| crystal | symmetry | system | functional | remark | result |
|---|---|---|---|---|---|
| glassy Al2O3-La2O3-CaO (molar ratio 51.8:30:18.2) | - | - | ML-r²SCAN+rVV10 | a learned potential made the glass | ρ 4.36 g/cc |
| 2L-AsI3 | - | - | ML-r²SCAN+rVV10 | this method failed a lab check | separation work 0.209 J m-2 |
| amorphous ScPO3 on GaN | - | - | ML-r²SCAN with hybrid band edges | a learned potential made the glass; this method failed a lab check | ΔE_c (ScPO3 relative to GaN) 3.29 eV |
| Cs2ZrO3 | Cmcm, no. 63 | - | ML-r²SCAN+rVV10 | - | bulk elastic modulus 49.7 GPa |
| glassy As66Te34 | - | - | ML-r²SCAN+D3 | a learned potential made the glass | formation energy per atom 0.12 eV atom⁻¹ |
| NaSr4B3N6 | Im-3m, no. 229 | - | ML-PBEsol | - | shear modulus of elasticity 40.7 GPa |
| TaMn7Co6 | Pm, no. 6 | - | ML-r2SCAN | - | Drude plasma frequency 2.15 eV |
| EuGdV2O8 | I-4m2 | - | ML-r2SCAN | - | formation energy -3.11 eV atom⁻¹ |
| N6H3F2OTl | P21/c | - | ML-HSE06 | - | estimated energy band gap 4.04 eV |
| R-3m Sr2NBr(0001) on Fd-3m Si(111), fit 2 | - | - | ML-r²SCAN+rVV10 with HSE06 band edges | - | VBO (Sr2NBr − Si) -0.77 eV |
| VSeO4·H2O | C2/c | at 300 K | ML-r²SCAN+U | - | lattice thermal conductivity κ_l in the absence of isotopic disorder 2.96 W/mK |
| melt-quenched amorphous Co61Fe27Nb12 | - | - | ML-r2SCAN | a learned potential made the glass; the modulus is about 15% above a fully relaxed glass's | Young modulus 158 GPa |
| glassy Ta2O5-HfO2-SiO2 (molar ratio 56.2:35.9:7.8) | - | - | ML-r²SCAN+rVV10 | a learned potential made the glass | ρ 7.64 g/cc |
| interface between bismuth(0001) and Hf-ended strontium hafnate (101) (orthorhombic perovskite type) | - | - | ML-r²SCAN+rVV10 with HSE06 band edges | - | electron injection barrier 3.20 eV |
| Sr3GeSe2S2 | Pmn21, no. 31 | - | ML-G0W0 with spin-orbit coupling | - | estimated energy band gap 2.14 eV |
| KEuS2 | R-3m, no. 166 | - | ML-r²SCAN+rVV10 | - | shear modulus of elasticity 24.8 GPa |
| amorphous SiO2/HfO2 gate stack with 50% Ge–50% Zr oxide dipole layer | - | - | ML-r2SCAN | a learned potential made the glass; this method failed a lab check; the HfO2 is largely crystalline | threshold voltage shift -0.083 V |
| Pnma BaCu2Se2(001) on R-3m SnSb2Te4(0001) | - | - | ML-r²SCAN+rVV10 with HSE06 band edges | - | VBO (BaCu2Se2 − SnSb2Te4) -0.15 eV |
| scandium trialuminide (100)/rhombohedral barium titanate (11-20) interface | - | - | ML-r²SCAN+rVV10 with HSE06 band edges | this method failed a lab check | electron injection barrier 0.23 eV |
| Ca2MnAl2Si3O13 | P21/m | - | ML-r²SCAN+U | - | electron effective mass 19.2 m₀ |
| Ca2TiSe4 | P21 | (100) surface | ML-r2SCAN | - | ionization energy 5.69 eV |
| Fm-3m Ag(100) on R-3m Ba3Nb2O8(0001) | - | - | ML-r²SCAN+rVV10 with HSE06 band edges | this method failed a lab check | electron injection barrier 3.05 eV |
| I4/mmm Ba2ZnN2(001) on I41/amd YVO4(110) | - | - | ML-r²SCAN+rVV10 | this method failed a lab check | interface separation energy 0.68 J m-2 |
| LaMnCoC2(112) surface | I-4m2, no. 119 | - | ML-PBEsol | - | electron work function 3.37 eV |